Calculated results with some random noise added

Calculations on a complex of the Mg_Al substitutional defect and substitutional La on the Al site at nearest-neighbour separation in α-Al2O3 with approximate HSE06 (remark: the host may rearrange around La_Al–Mg_Al(+1)) yield a ε(+2/+1) referenced to the valence band edge of 0.15 eV.

With approximate HSE06, we obtain for one Nb atom in place of a host Hf atom and one La atom in place of a host Hf atom on neighbouring sites in monoclinic HfO2 a transition level above valence band (0/-1) of 4.63 eV.

With approximate HSE06, we obtain for an interstitial N atom in the first coordination shell of an extra N atom between lattice sites in wurtzite GaN [P63mc] (remark: at or just beyond a band edge in HSE06) a position of the 0/-1 level above the VBM of 2.94 eV.

Calculations on one F atom in an interstitial position with Hf at a site normally held by Zr as its nearest neighbour in monoclinic ZrO2 with approximate HSE06 (remark: Hf_Zr–F_i can rearrange into a lower defect) yield a ε(0/-1) − E_V of 1.19 eV.

Calculations on the O_S-P_S complex in molybdenite (MoS2) [P63/mmc] with approximate HSE06 yield a ε(0/-1) referenced to the valence band edge of -0.4 eV.

Calculations on the first-neighbour pair formed by a vacant Ge site and an interstitial F atom in zinc-blende SiGe (an ordered alloy) with approximate HSE06 (remark: v_Ge–F_i(+1) can rearrange into a lower defect; v_Ge–F_i can rearrange into a lower defect) yield a transition level above valence band (+1/-1) of 0.02 eV.

Calculations on a nearest-neighbor pair of a H atom at an interstitial site and O on the C site in 3C-SiC with approximate HSE06 yield a position of the +3/+1 level above the VBM of 0.5 eV.

With approximate HSE06, we obtain for a complex of B replacing an Al atom and Mg in place of one Al atom in wurtzite AlN a transition level above valence band (+1/0) of 0.52 eV.

With approximate HSE06, we obtain for Al on Si's site next to Sn on Si's site in alpha-quartz SiO2 a transition level above valence band (+1/0) of 0 eV.